Calculated results with some random noise added

wurtzite GaN, Fe on Ga's site next to Sn on Ga's site by approximate HSE06 → neutral complex dissociation energy 1.37 eV
diamond cubic Si in Fd-3m, tellurium in place of one silicon atom beside selenium substituting for silicon by approximate HSE06 → charge-conserving binding energy for Se_Si(0) + Te_Si(0) → Se_Si–Te_Si(0) 1.49 eV